Surrogate-model predictions

estimated HSE06 predicts that the Br interstitial in charge state -1 in zinc-blende ZnSe has a migration energy of 0.82 eV.
surrogate r2SCAN predicts that substitutional S on the Si sublattice diffusing with a Si vacancy in NiSi2 (Fm-3m) (fluorite-type) has a migration energy of 1.48 eV.
ML-predicted r2SCAN predicts that boron migration by the interstitial mechanism in HfSiO4 (I41/amd) (zircon-type, charge +1) has a migration barrier of 1.1 eV.
ML-r2SCAN predicts that mobile interstitial B in charge state +3 in orthorhombic YF3 has a migration barrier of 1.07 eV.
ML-r2SCAN gives the 0 state of substitutional Si on the Zn sublattice diffusing with a Zn vacancy in zinc-blende ZnS a migration enthalpy of 2.06 eV.
ML-predicted r2SCAN predicts that Cu on the C site paired with a C vacancy in charge state -2 in 4H-SiC has a migration barrier of 3.49 eV.
ML-predicted HSE06 predicts that S migration by the interstitial mechanism in GaN (P63mc) (wurtzite, charge +2) has an activation energy for migration of 1.38 eV.
ML-predicted r2SCAN predicts that Sc_C bound to a nearest-neighbour C vacancy, q = -1 in diamond has a migration barrier of 8.52 eV.
ML-r2SCAN predicts that Cu(Ag) diffusing via V(Ag) in Ag (fcc) has a long-range migration barrier of 0.62 eV.
ML-r2SCAN gives mobile interstitial Cd with charge +2 in bulk hexagonal BN a hopping barrier for long-range diffusion of 0.32 eV.
surrogate r2SCAN predicts that the Ba_Mg–V_Mg complex with charge -2 in rock-salt MgO has a migration barrier of 2.6 eV.
ML-r2SCAN predicts that As(Ti) diffusing via V(Ti) in Ti (hcp) has a migration barrier of 1 eV.
ML-r2SCAN gives diffusing Ti interstitials, q = +1 in polar orthorhombic HfO2 a rate-limiting migration barrier of 2.72 eV.
ML-predicted HSE06 predicts that Au interstitial [+1] in YOF (R-3m) (rhombohedral) has a kinetic barrier to long-range diffusion of 1.38 eV.
surrogate HSE06 gives vacancy-assisted Ti on Zn sites (with V_Zn) [0] in ZnTe (zinc-blende) an activation energy for migration of 1.44 eV.
ML-estimated r2SCAN gives the -2 state of Te_int in ZrO2 (P21/c) (monoclinic) a migration barrier of 1.9 eV.
ML-predicted r2SCAN predicts that N_i in charge state -1 in wurtzite ZnO has a migration barrier of 1.59 eV.
surrogate r2SCAN predicts that tantalum hopping via vacancies in GaAs (F-43m) (zinc-blende, on Ga's site, paired with a vacancy of Ga, charge -1) has an activation energy for migration of 2.11 eV.
estimated r2SCAN predicts that I on the Ta site paired with a Ta vacancy in bcc Ta has a migration barrier of 1.21 eV.
surrogate HSE06 gives interstitial Au with charge +2 in β-Ga2O3 an energy barrier for diffusion (excluding formation) of 0.6 eV.
surrogate r2SCAN gives the C interstitial carrying total charge -2 in In2O3 (Ia-3) (bixbyite) a migration barrier of 1.83 eV.
estimated r2SCAN predicts that migration of interstitial Br in Y3Al5O12 (Ia-3d) (garnet, charge +1) has an activation energy for migration of 1.06 eV.
ML-estimated r2SCAN predicts that the interstitial W atom in the +1 charge state in zinc-blende CdTe has a migration barrier of 0.81 eV.
ML-r2SCAN gives substitutional Ru on the Si sublattice diffusing with a Si vacancy, q = 0 in silicon a diffusion barrier of 1.77 eV.